However they are worded, all statements below give machine-learned estimates of the named method's results, not calculations or measurements. Some random noise has been added.

Entry for the vacancy-dopant cluster P4V in silicon: surrogate HSE06 total neutral-cluster binding energy = about 6.73 eV.
Surrogate HSE06 predicts the neutral complex binding energy for a defect pair in SiGe with the Co_Ge substitutional defect next to one B atom in an interstitial position to be 2.85 eV.
If you need the complex binding energy (sum of the two neutral formation energies minus that of the neutral pair) for one Se atom in place of a host Ge atom as a nearest neighbour of C occupying one Ge site in SiGe (F-43m), surrogate HSE06 gives 0.7 eV.
The short answer is that the surrogate r2SCAN segregation energy (minimum dopant energy over interface sites minus its energy within the semiconductor) for Sb substituting for Ge sitting between the ZrSi (FeB type) film and the Ge(110) surface (remark: an idealized interface) is about -1.3 eV.
When the nearest-neighbour pair of the Cu interstitial and Ru at a site normally held by Cd in CdTe (F-43m) is treated with surrogate HSE06, the defect-pair binding energy (all species neutral, positive for attraction) is about 0.5 eV.
